Ir₀.₆Os₀.₄S₂ shows an ML-estimated band gap of around 0.08 eV.